Approximate values from a learned model for materials that may not exist (not simulated directly):

We ran ML-r2SCAN on PuSm2K6Cs9O18 [R-3] and found that its formation energy is -1.9 eV per atom.